Cu3GeSi2O9 (P-1) by ML-r2SCAN+U -> magnetisation μ_0M 0.001 T